Estimated by a model fitted to DFT

a CuMnAs (001) [P4/nmm]/CdS (100) [F-43m] stack was studied in ML-r2SCAN+rVV10 (remark: this method failed a lab check: work of separation), where its work of separation per unit area equals 1.8 J/m^2.

Within ML-r2SCAN+rVV10, a PdHg (101) [P4/mmm]/Au (100) [Fm-3m] stack is found to have a work of separation per unit area of 2.3 J/m^2.

Fddd TiSi2(001) on Pm-3m NbRh3(111) was studied in ML-r2SCAN+rVV10, where its work of separation per unit area equals 5 J/m^2.

Within ML-r2SCAN+rVV10, a PdSi (101) [Pnma]/ScS (100) [Fm-3m] stack is found to have a work of separation per unit area of 1.5 J/m^2.

a LuS (100) [Fm-3m]/AlGa3N4 (010) [Cm] [wurtzite (11-20)] stack was studied in ML-r2SCAN+rVV10 (remark: this method failed a lab check: work of separation), where its work of separation per unit area equals 2.2 J/m^2.

a V3B4 (110) [Immm]/NbB (001) [Cmcm] stack was studied in ML-r2SCAN+rVV10, where its work of separation per unit area equals 4.1 J/m^2.

Within ML-r2SCAN+rVV10, a V8N (110) [P42/mnm]/MoTe2 (0001) [P63/mmc] stack (remark: this method failed a lab check: work of separation) is found to have a work of separation per unit area of 1.7 J/m^2.

Within ML-r2SCAN+rVV10, P42/mnm RuO2(101) on P42/mnm TiO2(100) (remark: this method failed a lab check: work of separation) is found to have a work of separation per unit area of 0.7 J/m^2.

Within ML-r2SCAN+rVV10, a ScAl3 (100) [Pm-3m]/SrS (100) [Fm-3m] stack (remark: this method failed a lab check: work of separation) is found to have a work of separation per unit area of 1.2 J/m^2.

a Ti3Ge (110) [I-4]/Nb5N6 (10-12) [P63/mcm] stack was studied in ML-r2SCAN+rVV10, where its work of separation per unit area equals 4.1 J/m^2.

Within ML-r2SCAN+rVV10, a Ti3Se4 (11-20) [P63/m]/Nb2Se (001) [C2/m] stack is found to have a work of separation per unit area of 0.4 J/m^2.

P21/c Pd7Se2(001) on Fm-3m CaO(100) was studied in ML-r2SCAN+rVV10 (remark: this method failed a lab check: work of separation), where its work of separation per unit area equals 0.9 J/m^2.

Within ML-r2SCAN+rVV10, an In (001) [I4/mmm]/NbTe4 (110) [P4/mcc] stack is found to have a work of separation per unit area of 0.7 J/m^2.

a Mo3Ga (110) [Pm-3n]/Ag (110) [Fm-3m] stack was studied in ML-r2SCAN+rVV10, where its work of separation per unit area equals 3.3 J/m^2.

Within ML-r2SCAN+rVV10, the Ta-terminated Ta2N (0001)/Cu (001) interface (remark: this method has passed no lab check, and failed one on pairs that react) is found to have an interface separation energy of 4.4 J/m^2.

a ZrC (100) [Fm-3m]/BaTe2 (112) [I4/mcm] stack was studied in ML-r2SCAN+rVV10 (remark: this method failed a lab check: work of separation), where its work of separation per unit area equals 0.8 J/m^2.